# ML estimates for real and hypothetical materials (not calculations)

ML-r2SCAN with hybrid band edges run on a-Ti0.7Sc0.3O1.85 in contact with Si (remark: a learned potential made the glass; this method failed a lab check) finished: band offset CBM(Ti0.7Sc0.3O1.85) − CBM(Si) = 0.27 eV
ML-DFT (r2SCAN) run on MgRuY2 [P4/mmm, No. 123], V(Mg)⁰ center, under magnesium-rich conditions finished: E_f = 1.11 eV
ML-r2SCAN with HSE06's shift run on amorphous aluminum zirconium oxide (Al0.62Zr0.38O1.69) (remark: a learned potential made the glass; this method failed a lab check) finished: estimated optical gap E_opt from Tauc extrapolation = 5.45 eV
ML-r2SCAN+rVV10 run on bilayer Ga2S5 (remark: this method failed a lab check) finished: work of adhesion (Wad) = 0.294 J m-2
ML-DFT (r2SCAN) run on amorphous SiO2/HfO2 with an oxide layer of 50% P and 50% V (remark: a learned potential made the glass; this method failed a lab check; the HfO2 is largely crystalline) finished: Vth shift = -0.387 V
ML-HSE06+SOC run on Al0.25Ga0.75As0.875Sb0.125/AlGaSb (25% Al) on a (001) InAs substrate (remark: this method failed a lab check) finished: band offset VBM(Al0.25Ga0.75As0.875Sb0.125) − VBM(Al0.25Ga0.75Sb) = -0.23 eV
ML-DFT (r2SCAN) run on (112) SnSc6Sb2As2Se6 surface [P4/mmm, No. 123] finished: surface energy σ = 0.52 J m-2
ML-DFT (r2SCAN) run on AlCuMn4C2 [P-6m2, No. 187] finished: shear modulus G = 99 GPa
ML-r2SCAN with HSE06 band edges run on interface between TiNi3 and Ge (100) (remark: this method failed a lab check) finished: barrier height ΦBn = 0.50 eV
ML-DFT (r2SCAN) run on La2SiSn2Sb2 [Cmcm, No. 63] finished: plasma frequency ωp = 4.02 eV
ML-r2SCAN+rVV10 run on I4/mmm Y2BiO2 (103) on C2/m TiO (20-1) (remark: this method failed a lab check) finished: ideal work of separation (W_sep) = 1.70 J m-2
ML-r2SCAN+rVV10 run on Im-3m K (100) on F-43m BAs (110) (remark: this method failed a lab check) finished: ideal work of separation (W_sep) = 0.85 J m-2